# Surrogate-model predictions for possibly hypothetical materials

When glassy Si-La-Sr-Y-O-N (cation ratio Si:La:Sr:Y = 42:37:14:7, N/(N+O) = 0.15) is calculated with an ML model of a learned potential, the mass density ρ_m is 4.65 g/cm^3.
When Ag3Cd3Au2 (space group Cmmm) is calculated with ML-r2SCAN, the plasma energy is 7.85 eV.
When cubic YNiBi(110) contacted by hexagonal YB2(10-11) is calculated with ML-r2SCAN+rVV10 with HSE06 band edges (remark: this method failed a lab check), the φ_Bn is 0.21 eV.
We ran ML-r2SCAN on Rb2UZrO6 (space group Fm-3m) and found that its optical dielectric constant is 4.59.
We ran ML-r2SCAN on SrW4O9 (space group C2/c) and found that its estimated energy band gap is 1.43 eV.
When P4/nmm ZrS(001) on P-4m2 AlGaAs2(112) [zincblende (110)] is calculated with ML-r2SCAN+rVV10 with HSE06 band edges (remark: this method failed a lab check), the φ_Bn is 0.91 eV.
When a hexagonal YCuO2(10-10)/rhombohedral Bi(0001) junction, lattice match 2 is calculated with ML-r2SCAN+rVV10 (remark: this method failed a lab check), the W_sep is 0.42 J m-2.
We ran ML-r2SCAN on Cs4Sr4(AsO3)3(AlO3) (space group Pm) and found that its high-frequency dielectric constant ε_∞ (r2SCAN) is 3.04.
We ran ML-r2SCAN+rVV10 on R-3m RbTmO2(0001) on P4/mmm CoPt(100) (remark: this method failed a lab check) and found that its W_sep is 0.59 J m-2.
When 2L-TaPt2Te2 is calculated with ML-r2SCAN+rVV10 (remark: this method failed a lab check), the work of separation W_sep is 0.387 J m-2.
We ran ML-HSE06 on the Ba_Rb defect in Rb3VO3S (space group P21/m) (remark: further charges may be stable) and found that its E(+/0) - E_VBM is 3.43 eV.
We ran ML-r2SCAN on K3GaS3 (space group P21/c) (remark: without LO-TO splitting) and found that its top zone-centre optical mode is 375 cm⁻¹.
When LaGaO3/LaInO3 on KTa0.25Nb0.75O3(001) is calculated with an ML model of a dielectric-dependent hybrid+SOC (remark: this method failed a lab check), the conduction band offset of LaInO3 with respect to LaGaO3 is -0.35 eV.
When the (110) facet of Ca2Si (dicalcium silicide) (space group Fm-3m) (from the bulk band edges) is calculated with ML-HSE06, the ionization potential is 3.54 eV.
When a rhombohedral Bi3Se4(0001)/orthorhombic SrHfO3(010) junction is calculated with ML-r2SCAN+rVV10 (remark: this method failed a lab check), the W_sep is 0.45 J m-2.
When the (320) facet of Na4WSe4S (space group Pna21) (from the bulk band edges) is calculated with ML-HSE06, the ionization potential is 5.25 eV.